Neural-network predictions (not calculations):

K2GeO3 (potassium metagermanate) (P-3m1); ML-r2SCAN+U; bulk modulus B: 49.4 GPa
C16H13Cl2B3Se (C2/c); ML-HSE; predicted bandgap: 3.53 eV
MoO3 (molybdenum trioxide) (Pnma), N_O center; ML-HSE (remark: further charges may be stable); (+/0) defect level above the top of the valence band: 1.46 eV
C18H18N4CrO6 (P-1); ML-r2SCAN+rVV10; valence-band hole effective mass: 19.0 m₀
C14H11F6N2OP (P-1); ML-r2SCAN+rVV10 (remark: without LO-TO splitting); ω_max(Γ): 3204 cm⁻¹
K3PO4 (P213), (110) surface; ML-r²SCAN; ionization energy: 4.21 eV
amorphous Ge31P18Sb30Se21; ML-r²SCAN (remark: a learned potential made the glass); εs: 28.7
Ho2Ag2Te3S (P-1), temperature: 300; ML-r2SCAN+rVV10; average lattice thermal conductivity κL at 300 K without isotope scattering (Boltzmann transport equation, r2SCAN): 0.77 W/m-K